Surrogate-model predictions for real and hypothetical materials (not simulated directly).

When GeRe2N4 (Aem2) is calculated with ML-r²SCAN, the formation energy is -0.12 eV/atom.

When single-layer Bi2Te3 supported on Co(0001) is calculated with ML-r2SCAN+rVV10 with HSE06 band edges (remark: this method failed a lab check), the electron barrier is -0.82 eV.

When ScB2 on H-terminated diamond(110) is calculated with ML-r2SCAN with HSE06 band edges (remark: this method failed a lab check), the electron barrier is 4.91 eV.

We ran ML-r²SCAN on RaGaH5 (Pna21) and found that its mean electron effective mass is 0.74 m_e.

We ran ML-r²SCAN on a-Hf0.67Lu0.27W0.06O0.16N1.176 (remark: a learned potential made the glass) and found that its static dielectric constant is 23.9.

When amorphous SiO2/HfO2 with an oxide layer of 50% Nb and 50% Tc is calculated with ML-r²SCAN (remark: a learned potential made the glass; this method failed a lab check; the HfO2 is largely crystalline), the threshold shift is -0.240 V.

We ran ML-r²SCAN on RbLi3Ag2BiSb (P-4m2) and found that its predicted band gap is 0.20 eV.

When Cu8SiHg4Ge3Te16 (R-3m) is calculated with ML-r2SCAN+rVV10, the predicted band gap is 0.00 eV.

We ran ML-r²SCAN on ZrCu5/Si(110), with Ag segregated at the interface and found that its interface energy is 0.63 J/m².

We ran ML-PBEsol on La3Fe3Ni2Sn (Pmmn) and found that its formation energy is -0.16 eV/atom.

We ran ML-PBEsol on Ir3AlGe3 (P41) and found that its bulk modulus is 191 GPa.

When MgVB2 (Amm2) is calculated with ML-PBEsol, the phonon-limited resistivity at 300 K is 20.8 μΩ cm.

We ran ML-r²SCAN on CdHfO3 (Imma) and found that its electronic permittivity is 4.71.

When a Ca2Pd6Zr(331) slab (Fm-3m) is calculated with ML-r²SCAN, the work function is 3.60 eV.

We ran ML-r2SCAN+U on Li2CuMo2O8 (P1) and found that its bulk modulus is 56 GPa.

When hexagonal HfB2(10-11)/orthorhombic SnS(100) is calculated with ML-r2SCAN+rVV10 with HSE06 band edges (remark: this method failed a lab check), the electron barrier is 0.33 eV.

We ran an ML model of a learned potential on amorphous Si70Y30 oxynitride with 34% N and found that its density is 3.50 g/cm³.

When NiNb2N4 (P2/c) is calculated with ML-r²SCAN, the formation energy is -0.72 eV/atom.

When a S antisite on the O site (S(O)) in Ca3OS2 (P-3m1) (in the growth that favours it most) is calculated with ML-r2SCAN with HSE06 band edges (remark: further charges may be stable), the formation energy with Fermi level in mid gap is 1.14 eV.

We ran ML-r2SCAN on a learned potential's paths on vacancy-mediated Se self-diffusion in Cu2Nb3Se6 (Cmc21) (path: the easiest) and found that its migration barrier is 1.55 eV.

We ran ML-r2SCAN+rVV10 with HSE06 band edges on Cd-site Li (Li(Cd)) in MgCdTeSe (R3m) (remark: further charges may be stable) and found that its transition level above valence band (0/-1) is 0.11 eV.

When the β-In0.25Al0.75GaO3/β-Ga0.5Al1.5O3 heterojunction, pseudomorphic on β-Ga2O3(001) is calculated with an ML model of a dielectric-dependent hybrid with spin–orbit coupling (remark: this method failed a lab check), the electron barrier from the first layer into the second is 0.82 eV.

We ran ML-r2SCAN+U on the Ag–Mn antisite pair in Ag3MgMn2O8 (R-3m) (charge: 0) and found that its energy to exchange two nearby atoms is 1.86 eV.

We ran ML-DD-RSH-CAM on Ge-site Sb (Sb(Ge)) in germanium monoxide (GeO) (Pca21) (remark: further charges may be stable) and found that its transition level above valence band (0/-1) is 2.37 eV.